crystal & space group & case & theory & result \\
\hline
Tl3GeTe3 & P-1 & - & ML-r2SCAN meta-GGA & gap slope with pressure -137 meV/GPa \\
NdScBiIO4 & P-1 & absolute temperature 300 K & ML-r2SCAN meta-GGA & lattice thermal conductivity in 100 nm grains 1.90 W/(m K) \\
SrCa2Zn2 & Cmmm & - & ML-r2SCAN meta-GGA & interband ε2 (0.75 eV) 35.8 \\
Fe8RhS8 & Fmmm & - & ML-r2SCAN meta-GGA & vibrational free energy (298 K) 2 meV/atom \\
Tl5Te4 & I4/m & - & ML-r2SCAN meta-GGA & unscreened plasma energy of free electrons 3.19 eV \\
LaCaO2(O2) & P-1 & absolute temperature 300 K & ML-r2SCAN+U & lattice thermal conductivity in 100 nm grains 2.50 W/(m K) \\
La5AgZn4 & P4/mmm & - & ML-r2SCAN meta-GGA & interband ε2 (3 eV) 8.0 \\
rhombohedral InSe (0001)/cubic C (110) stack, lattice match 2 & - & - & ML-r2SCAN+rVV10 with HSE06 band edges & conduction offset (film less substrate) -3.13 eV \\